Within ML-r²SCAN, the crystalline Nb3TaN4–a-SiO2 interface (remark: a learned potential made the glass; this method failed a lab check) is found to have a metal gate effective work function of 4.7 eV.
Pt3Lu on amorphous Al2O3 was studied in ML-r²SCAN (remark: a learned potential made the glass; this method failed a lab check), where its metal gate effective work function equals 4.7 eV.
the largely disordered ScTc–a-Al2O3 interface, with 4.5 O/nm² at the interface was studied in ML-r²SCAN (remark: a learned potential made the glass; this method failed a lab check), where its metal gate effective work function equals 3.4 eV.
Within ML-r²SCAN, the Bi3Sr–a-ZrO2 interface (remark: a learned potential made the glass; this method failed a lab check) is found to have a metal gate effective work function of 3.7 eV.
Within ML-r²SCAN, the crystalline W3HfN4–a-SiO2 interface (remark: a learned potential made the glass; this method failed a lab check) is found to have a metal gate effective work function of 4.6 eV.
Within ML-r²SCAN, the crystalline Be–a-SiO2 interface (remark: a learned potential made the glass; this method failed a lab check) is found to have a metal gate effective work function of 4.2 eV.
Within ML-r²SCAN, the HfSi3–a-HfO2 interface (remark: a learned potential made the glass; this method failed a lab check) is found to have a metal gate effective work function of 3.9 eV.
Within ML-r²SCAN, the crystalline TaNi–a-Al2O3 interface (remark: a learned potential made the glass; this method failed a lab check) is found to have a metal gate effective work function of 4.1 eV.
the crystalline MoScN2–a-Al2O3 interface was studied in ML-r²SCAN (remark: a learned potential made the glass; this method failed a lab check), where its metal gate effective work function equals 3.4 eV.
Within ML-r²SCAN, the crystalline Hf3Nb–a-Al2O3 interface (remark: a learned potential made the glass; this method failed a lab check) is found to have a metal gate effective work function of 3.7 eV.
Within ML-r²SCAN, Re3Nb on amorphous HfO2 (remark: a learned potential made the glass; this method failed a lab check) is found to have a metal gate effective work function of 3.9 eV.
Within ML-r²SCAN, Sb3Sr on amorphous HfO2 (remark: a learned potential made the glass; this method failed a lab check) is found to have a metal gate effective work function of 3.7 eV.
crystalline NiC on amorphous HfO2 was studied in ML-r²SCAN (remark: a learned potential made the glass; this method failed a lab check), where its metal gate effective work function equals 4.4 eV.
Within ML-r²SCAN, the crystalline Al3YN4–a-ZrO2 interface (remark: a learned potential made the glass; this method failed a lab check) is found to have a metal gate effective work function of 3.7 eV.
Within ML-r²SCAN, the crystalline Mo3NbC4–a-HfSiO4 interface (remark: a learned potential made the glass; this method failed a lab check) is found to have a metal gate effective work function of 4.6 eV.
the Sc3Sr–a-HfSiO4 interface was studied in ML-r²SCAN (remark: a learned potential made the glass; this method failed a lab check), where its metal gate effective work function equals 3.6 eV.